Machine-learning estimates, not calculations

| compound | symmetry | case | theory | remark | result |
|---|---|---|---|---|---|
| bixbyite indium(III) oxide | Ia-3, No. 206 | P<sub>In</sub>–Br<sub>O</sub> center | ML-hybrid DFT (HSE06) | - | complex binding energy (positive if bound) for Fermi energy at the conduction band edge 0.88 eV |
| cubic scandia | - | Si<sub>O</sub>–Cd<sub>Sc</sub> center | ML-predicted hybrid DFT (HSE06) | shallow levels aren't counted | (+3/+5) CTL below the CBM 3.44 eV |
| ordered ferroelectric HZO | - | interstitial Fe diffusion, charge state +4 | surrogate hybrid DFT (HSE06) | - | migration barrier 2.42 eV |
| 4H-silicon carbide | P6<sub>3</sub>mc, No. 186 | Ti<sub>C</sub>–S<sub>C</sub> center | surrogate hybrid DFT (HSE06) | shallow levels aren't counted | (+2/+3) CTL above the VBM 0.14 eV |
| ZrO2 | P42/nmc | vanadium migration by the interstitial mechanism, tetragonal, charge +3 | ML-predicted DFT (r2SCAN) | - | migration barrier 2.12 eV |
| wurtzite gallium nitride | P6<sub>3</sub>mc, No. 186 | Y<sub>Ga</sub>–Mg<sub>Ga</sub> center | ML-hybrid DFT (HSE06) | shallow levels aren't counted | acceptor ionization energy (−1/0) 0.21 eV |
| theta-Al2O3 | C2/m | Cl on O's site next to Lu on Al's site | ML-hybrid DFT (HSE06) | - | complex binding energy (positive if bound) for (Cl<sub>O</sub>–Lu<sub>Al</sub>)<sup>+1</sup> from Cl<sub>O</sub><sup>+1</sup> + Lu<sub>Al</sub><sup>0</sup> 0.25 eV |
| silicon-I | - | F<sub>i</sub>–Se<sub>Si</sub> center | estimated hybrid DFT (HSE06) | - | complex binding energy (positive if bound) for neutral defects 1.52 eV |
| zinc-blende ZnTe | - | interstitial Sn diffusion, charge state +2 | estimated hybrid DFT (HSE06) | - | migration barrier 1.09 eV |
| diamond-cubic Ge | Fd-3m | O on Ge's site next to interstitial F | surrogate hybrid DFT (HSE06) | - | complex binding energy (positive if bound) for neutral defects 1.65 eV |
| rock-salt titanium nitride | - | diffusion of N-site K via N vacancies | ML-predicted DFT (r2SCAN) | - | migration barrier 3.23 eV |
| C (carbon) | Fd-3m, No. 227 | O<sub>i</sub>–N<sub>i</sub> center | surrogate hybrid DFT (HSE06) | - | complex binding energy (positive if bound) for neutral defects 2.36 eV |
| monoclinic gallium(III) oxide | - | Mo<sub>Ga</sub>–Cd<sub>Ga</sub> center | ML-predicted hybrid DFT (HSE06) | - | complex binding energy (positive if bound) for Fermi level at the host's own trapped hole's level 0.27 eV |
| wurtzite zinc oxide | P6<sub>3</sub>mc, No. 186 | Na<sub>i</sub>–As<sub>Zn</sub> center | surrogate hybrid DFT (HSE06) | - | complex binding energy (positive if bound) for neutral defects -0.25 eV |
| zinc-blende GeSi | - | Li<sub>i</sub>–V<sub>Si</sub> center, ordered arrangement of the alloy atoms | ML-hybrid DFT (HSE06) | shallow levels aren't counted | (−2/−1) CTL above the VBM 0.68 eV |
| rutile tin dioxide | P4<sub>2</sub>/mnm, No. 136 | V<sub>Sn</sub>–B<sub>Sn</sub> center | surrogate hybrid DFT (HSE06) | - | complex binding energy (positive if bound) for (B<sub>Sn</sub>–V<sub>Sn</sub>)<sup>-4</sup> from B<sub>Sn</sub><sup>-1</sup> + V<sub>Sn</sub><sup>-3</sup> 0.05 eV |